{"compound": "Al0.75Ga0.25As0.1875P0.5625Sb0.25/ZnSe interface, strained to Ge (110)", "method": "ML-HSE06 + spin-orbit coupling", "remark": "this method failed a lab check", "valence-band offset (Al0.75Ga0.25As0.1875P0.5625Sb0.25 minus ZnSe) [eV]": 0.87}
{"compound": "GaAs/AlGaAs (Al fraction 0.5625) interface, strained to Al0.9375Ga0.0625As (001)", "method": "ML-HSE06 + spin-orbit coupling", "remark": "this method failed a lab check", "valence-band offset (GaAs minus Al0.5625Ga0.4375As) [eV]": 0.34}
{"compound": "Al0.6875Ga0.3125P0.625Sb0.375/In0.75Ga0.25As0.3125P0.6875 interface, strained to InP (001)", "method": "ML-HSE06 + spin-orbit coupling", "remark": "this method failed a lab check", "valence-band offset (Al0.6875Ga0.3125P0.625Sb0.375 minus In0.75Ga0.25As0.3125P0.6875) [eV]": 0.28}
{"compound": "In0.75Ga0.25As/In0.6875Ga0.3125As0.625Sb0.375 on InAs(001)", "method": "ML-HSE06 + spin-orbit coupling", "remark": "this method failed a lab check", "valence-band offset (In0.75Ga0.25As minus In0.6875Ga0.3125As0.625Sb0.375) [eV]": -0.26}